BaSrTb4Mg2O10 (space group P21/c)
functional: ML-r2SCAN shifted to the HSE06 gap
V-number: 46

austinite CaZn(AsO4)(OH)
functional: ML-r2SCAN shifted to the HSE06 gap
V-number: 54

Ag3Th(AsO4)(As2O7) (space group P-1, #2)
functional: ML-r2SCAN shifted to the HSE06 gap
V-number: 37

Cs3Tl2Br5 (space group C2/m, #12)
functional: ML-r2SCAN+rVV10 shifted to the HSE06 gap
V-number: 22

CsAlTiO4 (space group Imm2, #44)
functional: ML-r2SCAN shifted to the HSE06 gap with spin–orbit coupling
V-number: 39

Al3Tl2In2Ag3Se6S4 (space group Pnma, #62)
functional: ML-r2SCAN shifted to the HSE06 gap
V-number: 9

KScGeO4 (space group P31c, #159)
functional: ML-r2SCAN shifted to the HSE06 gap
V-number: 46

Cs2Na4W3S6O6 (space group C2/c, #15)
functional: ML-r2SCAN+rVV10 shifted to the HSE06 gap
V-number: 15

AgPaVO6 (space group P1, #1)
functional: ML-r2SCAN shifted to the HSE06 gap
V-number: 7

NaGdFeH8C10Br6 (space group P21)
functional: ML-r2SCAN+rVV10 shifted to the HSE06 gap
V-number: 33

AtH2Pb4Br9 (space group P-4m2, #115)
functional: ML-r2SCAN+rVV10 shifted to the HSE06 gap
V-number: 12

Cs5H3Br2 (space group C2/m, #12)
functional: ML-r2SCAN+rVV10 shifted to the HSE06 gap
V-number: 23